Approximate values from a learned model for known or invented materials (not calculations):

When Y₈Zr₆CoNi₃Rh₆ in F-43m is calculated with ML-DFT-r2SCAN, the spin polarisation of current is 1 %. We ran ML-DFT-r2SCAN on Ge₅Ni₂Si in P-6m2 and found that its spin polarisation of current is 15 %. We ran ML-r²SCAN+rVV10 on Hg₃Ce₃PuS₈ in R-3m and found that its spin polarisation of current is 84 %. When Tb₃Co₂Ge₄ in C2/m is calculated with ML-DFT-r2SCAN (remark: 4f moments left out), the spin polarisation of current is 21 %. When Mn3Ga3Si2 in R3m is calculated with ML-DFT-r2SCAN, the spin polarisation of current is 18 %. When Ti₁₂CuMg₃ in P4/mmm is calculated with ML-DFT-r2SCAN, the spin polarisation of current is 4 %. We ran ML-DFT-r2SCAN on FeLa₈Zn₂ in C2/m and found that its spin polarisation of current is 6 %. We ran ML-DFT-r2SCAN on MgIrNi₁₄ in Amm2 and found that its spin polarisation of current is 47 %. When La₁₂Ir₄PdRh in Pm is calculated with ML-DFT-r2SCAN, the spin polarisation of current is 1 %. We ran ML-DFT-r2SCAN on Mn2SiGe3As2 in Fm-3m and found that its spin polarisation of current is 28 %. When Zr₃Co₂Cu in Cmmm is calculated with ML-DFT-r2SCAN, the spin polarisation of current is 27 %. We ran ML-DFT-r2SCAN on LuSc2ZnCu3 in P-62m and found that its spin polarisation of current is -2 %. When La2Sm3Al6Fe5C10 in P-3m1 is calculated with ML-DFT-r2SCAN (remark: 4f moments left out), the spin polarisation of current is 8 %. We ran ML-DFT-r2SCAN on InFe₄Sn in F-43m and found that its spin polarisation of current is 70 %. When Na₃Cu₂H₆ in I4/mmm is calculated with ML-DFT-r2SCAN, the spin polarisation of current is 3 %. When GdTiGa in Pmmn is calculated with ML-DFT-r2SCAN, the spin polarisation of current is 12 %. When SrCe2In3Cu3 in Cc is calculated with ML-DFT-r2SCAN, the spin polarisation of current is -27 %. We ran ML-r²SCAN+rVV10 on Mg3CoTe8 in R-3m and found that its spin polarisation of current is 4 %. We ran ML-DFT-r2SCAN on FePt₅Au₆ in Immm and found that its spin polarisation of current is 36 %. When NiMn₂S₄ in Fd-3m is calculated with ML-DFT-r2SCAN, the spin polarisation of current is 98 %. We ran ML-r²SCAN+rVV10 on Au₃UPu₂Te₆ in C2/m and found that its spin polarisation of current is 59 %. We ran ML-DFT-r2SCAN on Co₅Ag₄ in I4/mmm and found that its spin polarisation of current is 66 %. We ran ML-r²SCAN+rVV10 on K₃TlMn₂Te₆ in C2/m and found that its spin polarisation of current is 92 %. When La₂CuSn in P2₁/m is calculated with ML-DFT-r2SCAN, the spin polarisation of current is 27 %. We ran ML-r²SCAN+rVV10 on Fe3RhSe8 in R-3m and found that its spin polarisation of current is 26 %. We ran ML-DFT-r2SCAN on ThCo₂ in Fd-3m and found that its spin polarisation of current is 9 %. When Cs₂Fe₃Ti(PO₄)₆ in P1 is calculated with ML-r²SCAN+U, the spin polarisation of current is 47 %. We ran ML-DFT-r2SCAN on Fe₂Hf₉Ga in P-6 and found that its spin polarisation of current is 6 %. We ran ML-DFT-r2SCAN on CaHfCo₄P₄ in P4/mmm and found that its spin polarisation of current is 26 %. We ran ML-r²SCAN+U on Ca₂IrO₄ in Pbam and found that its spin polarisation of current is -98 %. We ran ML-DFT-r2SCAN on U₂Co₃Si in R-3m and found that its spin polarisation of current is -29 %. When Bi₃ScFe₈ in R3m is calculated with ML-DFT-r2SCAN, the spin polarisation of current is 48 %.